Surrogate-model predictions

PbSe(100) (Fm-3m) grown on B<sub>4</sub>C(010) (Cm)
functional: estimated r2SCAN+rVV10
ideal work of separation: 2.09 J/m^2

P63/mmc NbSe2(0001) on Pnma Ru2Si(001)
functional: estimated r2SCAN+rVV10
ideal work of separation: 1.54 J/m^2

Pd<sub>2</sub>Si(11-21) (P-62m) grown on W<sub>5</sub>Si<sub>3</sub>(101) (I4/mcm)
functional: estimated r2SCAN+rVV10
ideal work of separation: 3.48 J/m^2

Ag<sub>2</sub>O(110) (Pn-3m) grown on Ba<sub>2</sub>ZnSb<sub>2</sub>(010) (Ibam)
functional: estimated r2SCAN+rVV10
ideal work of separation: 1.67 J/m^2

Ag(111)/wurtzite-type GaN(11−20) interface
functional: estimated r2SCAN+rVV10
remark: this method failed its lab check
ideal work of separation: 1.2 J/m^2

P-3m1 ZrS2(0001) on R-3m GeSb2Te4(0001)
functional: estimated r2SCAN+rVV10
ideal work of separation: 0.27 J/m^2

AgAlTe<sub>2</sub>(110) (I-42d) grown on CdSnAs<sub>2</sub>(110) (I-42d)
functional: estimated r2SCAN+rVV10
ideal work of separation: 1.05 J/m^2

Fm-3m LuS(100) on P63/mmc V2GaC(0001)
functional: estimated r2SCAN+rVV10
ideal work of separation: 2.52 J/m^2

Ti(0001) (P6<sub>3</sub>/mmc) grown on Sn(100) (I4<sub>1</sub>/amd)
functional: estimated r2SCAN+rVV10
ideal work of separation: 2.99 J/m^2

Fm-3m CaSe(100) on Fm-3m NaBr(100)
functional: estimated r2SCAN+rVV10
ideal work of separation: 0.69 J/m^2

KInTe<sub>2</sub>(110) (I4/mcm) grown on MgBe<sub>2</sub>N<sub>2</sub>(10-11) (P-3m1)
functional: estimated r2SCAN+rVV10
ideal work of separation: 0.37 J/m^2

La<sub>2</sub>O<sub>2</sub>Se(0001) (P-3m1) grown on MgCN<sub>2</sub>(01-12) (R-3m)
functional: estimated r2SCAN+rVV10
ideal work of separation: 0.65 J/m^2

Fm-3m TiN(100) on I-4 Ni3P(100)
functional: estimated r2SCAN+rVV10
ideal work of separation: 2.67 J/m^2

CoGe(100) (C2/m) grown on CaPtF<sub>6</sub>(01-12) (R-3)
functional: estimated r2SCAN+rVV10
remark: this method failed a lab check: work of separation
ideal work of separation: 0.79 J/m^2

Sn(100) on YOF(0001) (rhombohedral oxyfluoride structure)
functional: estimated r2SCAN+rVV10
remark: this method failed a lab check: a work of adhesion's change between two substrates
ideal work of separation: 0.32 J/m^2

Ti<sub>5</sub>Te<sub>4</sub>(110) (I4/m) grown on MoO<sub>3</sub>(100) (Pnma)
functional: estimated r2SCAN+rVV10
remark: this method failed a lab check: work of separation
ideal work of separation: 0.97 J/m^2